Estimates for ideal, clean interfaces

formula  functional  remark  result
NbRu(101) (P4/mmm) on RbSmS₂(101̄4) (R3̄m)  estimated r²SCAN+rVV10  this method failed a lab check: work of separation  interface separation energy 1.7 J m⁻²
PbS(110) (Fm3̄m) on Cu₂ZnSiTe₄(110) (I4̄2m)  estimated r²SCAN+rVV10  -  interface separation energy 0.72 J m⁻²
Im-3m W(110) on P42/n Nb3Si(110)  estimated r²SCAN+rVV10  -  interface separation energy 5.7 J m⁻²
BaHBr(001) (P4/nmm) on SrTe(100) (Fm3̄m)  estimated r²SCAN+rVV10  -  interface separation energy 0.64 J m⁻²
TaC(100) (Fm3̄m) on YB₄(001) (P4/mbm)  estimated r²SCAN+rVV10  -  interface separation energy 2.29 J m⁻²
SrO(100) (Fm3̄m) on MgTi₂O₅(110) (Cmcm)  estimated r²SCAN+rVV10  -  interface separation energy 0.99 J m⁻²
P63/mmc Pt2B(0001) on Cmcm Pd3S(111)  estimated r²SCAN+rVV10  -  interface separation energy 3.13 J m⁻²
Gd₂BiO₂(001) (I4/mmm) on Ba₂NF(101̄4) (R3̄m)  estimated r²SCAN+rVV10  this method failed a lab check: work of separation  interface separation energy 1.8 J m⁻²
P6/mmm NbB2(10-11) on P213 RuSi(100)  estimated r²SCAN+rVV10  this method failed a lab check: work of separation  interface separation energy 3.42 J m⁻²
Al(110) (Fm3̄m) on PtSi(100) (Pnma)  estimated r²SCAN+rVV10  -  interface separation energy 2.67 J m⁻²
Rh(111)/tetragonal zirconia-type ZrO₂(001) interface  estimated r²SCAN+rVV10  this method failed a lab check: a work of adhesion's change between two substrates  work of interfacial separation per unit area 1.5 J m⁻²
Au(001)/Nb₂C(0001) interface  estimated r²SCAN+rVV10  this method has passed no lab check, and failed one on pairs that react  work of interfacial separation per unit area 4.22 J m⁻²
Zr₅Al₃C(101̄1) (P6₃/mcm) on Y₄C₅(010) (Pbam)  estimated r²SCAN+rVV10  -  interface separation energy 3.04 J m⁻²
V(110)/NiGe(011) interface  estimated r²SCAN+rVV10  this method has passed no lab check, and failed one on pairs that react  work of interfacial separation per unit area 3.81 J m⁻²
Ni(111)/TiC(110) interface  estimated r²SCAN+rVV10  this method has passed no lab check, and failed one on pairs that react  work of interfacial separation per unit area 4.84 J m⁻²
Ta₃S₂(010) (Aem2) on TbHg(100) (Pm3̄m)  estimated r²SCAN+rVV10  -  interface separation energy 2.33 J m⁻²
Pd(100) (Fm3̄m) on BaCl₂(001) (Pnma)  estimated r²SCAN+rVV10  this method failed a lab check: work of separation  interface separation energy 0.81 J m⁻²
Ti₂Se(110) (Pnnm) on Ge(111) (Fd3̄m)  estimated r²SCAN+rVV10  this method failed a lab check: work of separation  interface separation energy 2.69 J m⁻²
PdHg(110) (P4/mmm) on ZnSnF₆(011̄2) (R3̄)  estimated r²SCAN+rVV10  this method failed a lab check: work of separation  interface separation energy 0.41 J m⁻²
Pm-3m ThTe(111) on Pm-3m YbIn(111)  estimated r²SCAN+rVV10  -  interface separation energy 2.75 J m⁻²
CuPd(110)/BaO-terminated BaZrO₃(001) interface  estimated r²SCAN+rVV10  this method failed a lab check: a work of adhesion's change between two substrates  work of interfacial separation per unit area 1.04 J m⁻²
Pm-3m YAg(110) on R-3m RbHoO2(0001)  estimated r²SCAN+rVV10  this method failed a lab check: work of separation  interface separation energy 0.28 J m⁻²
MgCu₂(111) (Fd3̄m) on RbPrSe₂(101̄4) (R3̄m)  estimated r²SCAN+rVV10  this method failed a lab check: work of separation  interface separation energy 1.02 J m⁻²
SrF₂(110) (Fm3̄m) on BaTiO₃(010) (Amm2)  estimated r²SCAN+rVV10  -  interface separation energy 0.91 J m⁻²